compound, space group, functional, remark, result
Na0.5K0.5NbO3/KNb0.75Ta0.25O3 heterojunction on BaSnO3(001), -, an ML model of a dielectric-dependent hybrid+SOC, this method failed a lab check, hole barrier from the first layer into the second 0.08 eV
rhombohedral TiCdN2, R-3m, ML-HSE06, -, predicted band gap 1.46 eV